Estimates, from a fitted model

Columns: ML-estimated forbidden gap [eV]; ML-estimated volume per atom [Å³]; ML-estimated shear modulus [GPa]; ML-estimated room-temperature thermal conductivity [W/(m K)]
K0.4Rb0.6AsPbO4 is 3.8 17.26 19.9 1.07
RbY3P2S10 is 3.0 23.9 19.8 1.14
Fe2.03V0.95O4 is 1.2 10.96 44.7 3.15
Sn1.69Pb1.31O4 is 2.3 16.01 33.0 2.99
RbZn2InO4 is 3.0 14.41 39.0 4.41
Ba0.1Sr1.9PbO4 is 1.8 15.69 49.0 1.54
O0.8Se0.2 is 4.0 16.18 7.4 3.30
Ge0.61Ti0.39O2 is 3.4 11.19 80 6.8
Hf0.3Zr0.7NCl is 2.7 17.55 31.7 5.3
Ga0.99La0.01N is 3.3 11.61 112 75
KSr2CI3N2 is 4.0 29.2 10.1 0.90
KTbSe2 is 3.0 29.0 24.4 2.67
Cu0.5GePb1.75S3.76Li0.24 is 1.7 23.1 19.1 0.53
Ba3Ho2(AsO4)4 is 4.8 14.97 38.6 1.88
Mn0.05TeZn0.95 is 2.3 28.2 22.2 6.5
Ni0.9Fe0.1O is 3.7 9.26 86 13.0
NaMn(GeS3)2 is 2.5 22.4 15.3 1.46
PdGeSe3 is 1.6 24.1 13.2 4.53
Ca2InSbO6 is 4.0 12.45 77 3.83
Zn8SSe7 is 2.7 22.3 29.3 6.0
Al2Eu3P4 is 0.9 23.8 36.9 2.74
Rb2Ge3MgSe8 is 2.1 29.5 10.7 0.68
Ca4Ta2O9 is 4.8 12.99 69 3.70
Ga1.2Sb0.8Se0.06 is 0.65 25.8 28.1 3.38
CsPSe2O8 is 4.5 16.17 15.7 1.53
Gd2CrFeS6 is 0.70 19.17 40.0 1.25
K0.2Na0.8LaO2 is 5.2 16.29 41.9 2.09
CaAsS3 is 2.6 23.0 19.5 1.35
LiGa0.67In0.33Te2 is 1.8 30.0 12.2 2.53
NaBr0.98Cl0.02 is 7.0 26.7 11.6 2.29
MgAg2SiS4 is 3.3 21.3 17.9 0.52
Mg8TeS7 is 4.2 20.5 33.2 3.03